Predictions of a model fitted to DFT (not first-principles results):

ML-DFT-r2SCAN gives SrGaCuHgAs (Imm2) an elastic anisotropy index Aᵁ of 0.44.